# A fitted model's guesses (not first-principles results)

crystal  space group  method  specific heat at constant volume at 298 K [J/(g K)]
BaRhIrO6  P312, #149  ML-DFT-r2SCAN  0.326